Machine-learning estimates

We ran ML-HSE06 + spin-orbit coupling on GaAs0.75Sb0.25/In0.375Al0.5625Ga0.0625As, coherently strained to (110)-oriented In0.875Ga0.125As0.1875P0.8125 (remark: this method failed a lab check) and found that its band offset VBM(GaAs0.75Sb0.25) − VBM(In0.375Al0.5625Ga0.0625As) is 0.57 eV. We ran ML-HSE06 + spin-orbit coupling on In0.875Ga0.125As/Cd0.4375Mg0.5625S0.625Se0.375, coherently strained to (110)-oriented InP (remark: this method failed a lab check) and found that its band offset VBM(In0.875Ga0.125As) − VBM(Cd0.4375Mg0.5625S0.625Se0.375) is 1.76 eV. We ran ML-HSE06 + spin-orbit coupling on Al0.6875Ga0.3125As0.375P0.625/GaAs0.5Sb0.5, coherently strained to (001)-oriented GaAs (remark: this method failed a lab check) and found that its band offset VBM(Al0.6875Ga0.3125As0.375P0.625) − VBM(GaAs0.5Sb0.5) is -1.24 eV. We ran ML-HSE06 + spin-orbit coupling on Al0.25Ga0.75As0.375P0.625/AlAs0.5625P0.4375, coherently strained to (001)-oriented GaAs (remark: this method failed a lab check) and found that its band offset VBM(Al0.25Ga0.75As0.375P0.625) − VBM(AlAs0.5625P0.4375) is 0.41 eV. When ZnSe/Al0.3125Ga0.6875As, coherently strained to (001)-oriented GaP is calculated with ML-HSE06 + spin-orbit coupling (remark: this method failed a lab check), the band offset VBM(ZnSe) − VBM(Al0.3125Ga0.6875As) is -0.80 eV. We ran ML-HSE06 + spin-orbit coupling on Al0.3125Ga0.6875As/Si0.625Ge0.375, coherently strained to (001)-oriented Si (remark: this method failed a lab check) and found that its band offset VBM(Al0.3125Ga0.6875As) − VBM(Si0.625Ge0.375) is -0.08 eV. When GaP0.1875Sb0.8125/AlAs0.875P0.125 on InAs(001) is calculated with ML-HSE06 + spin-orbit coupling (remark: this method failed a lab check), the band offset VBM(GaP0.1875Sb0.8125) − VBM(AlAs0.875P0.125) is 0.80 eV. When In0.75Al0.0625Ga0.1875As0.6875P0.3125/In0.25Al0.6875Ga0.0625As on InP(001) is calculated with ML-HSE06 + spin-orbit coupling (remark: this method failed a lab check), the band offset VBM(In0.75Al0.0625Ga0.1875As0.6875P0.3125) − VBM(In0.25Al0.6875Ga0.0625As) is 0.15 eV. We ran ML-HSE06 + spin-orbit coupling on AlN0.25Sb0.75/In0.1875Al0.75Ga0.0625As0.4375Sb0.5625, coherently strained to (110)-oriented GaSb (remark: this method failed a lab check) and found that its band offset VBM(AlN0.25Sb0.75) − VBM(In0.1875Al0.75Ga0.0625As0.4375Sb0.5625) is -0.05 eV. When In0.5Ga0.5As0.9375Sb0.0625/In0.6875Al0.3125As0.875Sb0.125, coherently strained to (001)-oriented InP is calculated with ML-HSE06 + spin-orbit coupling (remark: this method failed a lab check), the band offset VBM(In0.5Ga0.5As0.9375Sb0.0625) − VBM(In0.6875Al0.3125As0.875Sb0.125) is -0.01 eV. When AlAs0.6875P0.3125/GaAs0.8125P0.1875 on GaAs(001) is calculated with ML-HSE06 + spin-orbit coupling (remark: this method failed a lab check), the band offset VBM(AlAs0.6875P0.3125) − VBM(GaAs0.8125P0.1875) is -0.64 eV. When Hg0.625Zn0.375Se/CdTe, coherently strained to (001)-oriented AlSb is calculated with ML-HSE06 + spin-orbit coupling (remark: this method failed a lab check), the band offset VBM(Hg0.625Zn0.375Se) − VBM(CdTe) is -0.39 eV. When Si0.78125Ge0.125Sn0.09375/Al0.375Ga0.625P0.9375Sb0.0625 on Ge(001) is calculated with ML-HSE06 + spin-orbit coupling (remark: this method failed a lab check), the band offset VBM(Si0.78125Ge0.125Sn0.09375) − VBM(Al0.375Ga0.625P0.9375Sb0.0625) is 0.39 eV. When In0.3125Al0.6875As/Hg0.375Zn0.1875Cd0.3125Mg0.125Se, coherently strained to (001)-oriented InAs is calculated with ML-HSE06 + spin-orbit coupling (remark: this method failed a lab check), the band offset VBM(In0.3125Al0.6875As) − VBM(Hg0.375Zn0.1875Cd0.3125Mg0.125Se) is 0.47 eV. When In0.375Al0.625P0.9375Sb0.0625/Hg0.1875Zn0.5625Mg0.25S on Si0.25Ge0.75(001) is calculated with ML-HSE06 + spin-orbit coupling (remark: this method failed a lab check), the band offset VBM(In0.375Al0.625P0.9375Sb0.0625) − VBM(Hg0.1875Zn0.5625Mg0.25S) is 1.03 eV. We ran ML-HSE06 + spin-orbit coupling on In0.75Al0.25As0.625P0.375/In0.0625Al0.9375As, coherently strained to (001)-oriented InP (remark: this method failed a lab check) and found that its band offset VBM(In0.75Al0.25As0.625P0.375) − VBM(In0.0625Al0.9375As) is 0.09 eV.